Machine-learning estimates:

Q: What does ML-r²SCAN with HSE06 band edges give for Si replacing Al (SiAl) in chalcopyrite Ga0.5Al0.5P (remark: further charges may be stable)?
A: The (+1/0) defect level above the top of the valence band is 2.23 eV.

Q: What does ML-HSE06 give for Cl replacing O (ClO) in rhombohedral Ca3ZnPtO6 [R-3c, #167] (remark: further charges may be stable)?
A: The (+1/0) defect level above the top of the valence band is 2.43 eV.

Q: What does ML-HSE06 give for the O self-interstitial (O_i) in trigonal SrBiSbO6 [P-31c, #163] (remark: further charges may be stable)?
A: The (+1/0) defect level above the top of the valence band is 1.70 eV.

Task: estimate the ML-HSE06 result for an O monovacancy (VO) in tetragonal AsAgOSe [P4/nmm, #129] (remark: further charges may be stable).
Answer: (+1/0) defect level above the top of the valence band 0.38 eV

Task: estimate the ML-HSE06 result for Ga replacing Ti (GaTi) in monoclinic TiO2 [P21/c, #14] (remark: further charges may be stable).
Answer: (+1/0) defect level above the top of the valence band 0.36 eV

Task: estimate the ML-r²SCAN with HSE06 band edges result for interstitial W in CaWO4 [I41/a] (remark: further charges may be stable).
Answer: (+1/0) defect level above the top of the valence band 4.06 eV

Q: What does ML-HSE06 give for F replacing O (FO) in triclinic Au3ScO6 [P-1, #2] (remark: further charges may be stable)?
A: The (+1/0) defect level above the top of the valence band is 1.35 eV.

Task: estimate the ML-r²SCAN with HSE06 band edges result for Dy replacing Mg (DyMg) in orthorhombic Mg2GaPN4 [Pmn21, #31] (remark: further charges may be stable; 4f levels left out).
Answer: (+1/0) defect level above the top of the valence band 3.88 eV

Task: estimate the ML-HSE06 result for I replacing H (IH) in orthorhombic RbPdH [Cmcm, #63] (remark: further charges may be stable).
Answer: (+1/0) defect level above the top of the valence band 0.84 eV

Task: estimate the ML-r²SCAN with HSE06 band edges result for F replacing O (FO) in hexagonal BaGeTeO6 [P-6c2, #188] (remark: further charges may be stable).
Answer: (+1/0) defect level above the top of the valence band 3.72 eV

Task: estimate the ML-HSE06 result for vanadium replacing Be in monoclinic Cu2BeSnSe3O [Cm, #8] (remark: further charges may be stable).
Answer: (+1/0) defect level above the top of the valence band 0.58 eV

Q: What does ML-DD-RSH-CAM give for an As antisite on the Ga site (AsGa) in rhombohedral ordered Ga0.5Al0.5As [R3m, #160] (remark: further charges may be stable)?
A: The (+1/0) defect level above the top of the valence band is 1.08 eV.

Task: estimate the ML-r²SCAN with HSE06 band edges result for interstitial Zr in Y2ZrO5 [Cmcm] (remark: further charges may be stable).
Answer: (+1/0) defect level above the top of the valence band 4.87 eV

Task: estimate the ML-HSE06 result for Ga on P's site in AlP2 [I4122] (remark: further charges may be stable).
Answer: (+1/0) defect level above the top of the valence band 0.59 eV

Q: What does ML-DD-RSH-CAM give for Se on Hg's site in ZnGa4HgSe8 [R32] (remark: further charges may be stable)?
A: The (+1/0) defect level above the top of the valence band is 0.67 eV.

Task: estimate the ML-HSE06 result for Co replacing Ge (CoGe) in monoclinic Cu2CdGeSe2S2 [C2, #5] (remark: further charges may be stable).
Answer: (+1/0) defect level above the top of the valence band 0.01 eV